Values estimated by a neural network for real and hypothetical materials:

crystal & space group & case & method & remark & result \\
\hline
amorphous As19Sn57Te24 & - & - & ML-r2SCAN with HSE06's shift & a learned potential made the glass; this method failed a lab check & predicted Tauc gap 0.27 eV \\
amorphous Al0.56Mg0.25Ta0.19O1.565 & - & - & ML-DFT-r2SCAN & a learned potential made the glass & formation energy -3.04 eV/atom \\
BaCa2SbAs & P4mm & (103) surface & ML-r2SCAN+rVV10 & - & surface energy 0.66 J/m² \\
V3Cu5W2Au10(010) surface & P21/c & - & ML-DFT-r2SCAN & - & work function 4.82 eV \\